monolayer SnSe contacted by PdTe₂ was studied in ML-r2SCAN+rVV10 with HSE06 band edges (remark: this method failed a lab check), where its electron barrier equals 1.1 eV. A substitutional Te impurity at the Se site in rhombohedral CuAlP₂Se₆ (space group #146) (under the most favorable growth conditions for the defect) was studied in ML-r2SCAN+rVV10 with HSE06 band edges (remark: further charges may be stable), where its formation energy with Fermi level in mid gap equals 0.3 eV.